(100)-oriented CaI₂Cl₃ surface (space group P1̄) by ML-r²SCAN+rVV10 → surface energy σ 0.17 J m⁻²
In0.3125Ga0.6875As/Al0.875Ga0.125As on In0.25Ga0.75As(001) by ML-HSE06+SOC (remark: this method failed a lab check) → valence-band edge of In₀.₃₁₂₅Ga₀.₆₈₇₅As above that of Al₀.₈₇₅Ga₀.₁₂₅As 0.46 eV